A fitted model's guesses for real and hypothetical materials:

| Compound | Theory | Remark | Electron barrier [eV] |
|---|---|---|---|
| amorphous P0.7Hf0.3O2.35 on 4H-SiC | ML-r2SCAN with hybrid band edges | a learned potential made the glass; this method failed a lab check | 3.55 |
| Si covered by Hf2Y2O7 | ML-r2SCAN with hybrid band edges | a learned potential made the glass; this method failed a lab check | 1.64 |
| amorphous Hf0.8Ta0.2O2.1 on SiGe | ML-r2SCAN with hybrid band edges | a learned potential made the glass; this method failed a lab check | 1.73 |
| amorphous Nb0.8Pr0.2O2.3 on monolayer WS2 | ML-r2SCAN with hybrid band edges | a learned potential made the glass; this method failed a lab check; 4f levels left out | 0.44 |
| SiGe covered by Hf0.5Mg0.5O0.91N0.39 | ML-r2SCAN with hybrid band edges | a learned potential made the glass; this method failed a lab check | 1.65 |
| Ge covered by Sc0.6Ga0.4O1.5 | ML-r2SCAN with hybrid band edges | a learned potential made the glass; this method failed a lab check | 1.99 |
| Si covered by Zr0.8Ba0.2O1.8 | ML-r2SCAN with hybrid band edges | a learned potential made the glass; this method failed a lab check | 1.39 |
| GaN covered by Ti0.7Ga0.3O1.59N0.18 | ML-r2SCAN with hybrid band edges | a learned potential made the glass; this method failed a lab check | 0.73 |
| In2AsP covered by B0.8Mg0.2O1.4 | ML-r2SCAN with hybrid band edges | a learned potential made the glass; this method failed a lab check | 4.77 |
| amorphous Tm2O3 on GaN | ML-r2SCAN with hybrid band edges | a learned potential made the glass; this method failed a lab check; 4f levels left out | 1.33 |
| 3C-SiC covered by B2Ge2O7 | ML-r2SCAN with hybrid band edges | a learned potential made the glass; this method failed a lab check | 2.26 |
| InGaSb2 covered by AlErO3 | ML-r2SCAN with hybrid band edges | a learned potential made the glass; this method failed a lab check; 4f levels left out | 3.03 |
| GaP covered by B0.8Ga0.2O1.4 | ML-r2SCAN with hybrid band edges | a learned potential made the glass; this method failed a lab check | 2.57 |
| Si covered by Y0.7Si0.3O1.41N0.16 | ML-r2SCAN with hybrid band edges | a learned potential made the glass; this method failed a lab check | 1.92 |
| InP covered by Al0.8Ca0.2O1.02N0.25 | ML-r2SCAN with hybrid band edges | a learned potential made the glass; this method failed a lab check | 2.55 |
| single-layer WS2 covered by P2O5 | ML-r2SCAN with hybrid band edges | a learned potential made the glass; this method failed a lab check | 2.28 |
| GaN covered by Dy2Mg2O5 | ML-r2SCAN with hybrid band edges | a learned potential made the glass; this method failed a lab check; 4f levels left out | 1.13 |
| 3C-SiC covered by Sr0.8Ga0.2O0.8N0.2 | ML-r2SCAN with hybrid band edges | a learned potential made the glass; this method failed a lab check | 0.93 |
| 3C-SiC covered by SmO1.09N0.27 | ML-r2SCAN with hybrid band edges | a learned potential made the glass; this method failed a lab check; 4f levels left out | 1.63 |
| single-layer MoTe2 covered by La0.6Al0.4O1.09N0.27 | ML-r2SCAN with hybrid band edges | a learned potential made the glass; this method failed a lab check | 2.46 |
| Ge covered by Si0.8Ge0.2O1.71N0.19 | ML-r2SCAN with hybrid band edges | a learned potential made the glass; this method failed a lab check | 3.42 |
| SiGe covered by B0.9Mg0.1O1.45 | ML-r2SCAN with hybrid band edges | a learned potential made the glass; this method failed a lab check | 3.95 |
| 4H-SiC covered by La0.9Sc0.1O1.5 | ML-r2SCAN with hybrid band edges | a learned potential made the glass; this method failed a lab check | 0.14 |
| amorphous In0.6Si0.4O1.46N0.16 on Ga2AsP | ML-r2SCAN with hybrid band edges | a learned potential made the glass; this method failed a lab check | -0.52 |